Estimates from a network trained on simulations for real and hypothetical materials (not simulated directly):

ML-r2SCAN run on SnBaGe(001) surface in #62 finished: VBM depth below vacuum = 3.2 eV
ML-r2SCAN run on BaSrZnWO6 in F-43m, (110) surface finished: VBM depth below vacuum = 5.9 eV
ML-r2SCAN run on Nb4Sc3Hf7Ir8Cu3Sn6Sb4 in P2, (10-1) surface finished: VBM depth below vacuum = 3.9 eV
ML-r2SCAN run on MgMo2N2S2 in P-3m1, (0001) surface finished: VBM depth below vacuum = 5.5 eV